Estimated by a model fitted to DFT

1. monoclinic ZrO2 in P21/c, Ge_Zr-Ni_i complex: ML-estimated HSE06 (remark: shallow levels aren't counted) ε(+2/+1) referenced to the valence band edge 2.18 eV
2. m-HfO2, Al on Hf's site next to Mn on Hf's site: ML-estimated HSE06 (remark: shallow levels aren't counted) +2/+1 charge-state transition energy above the VBM 0.39 eV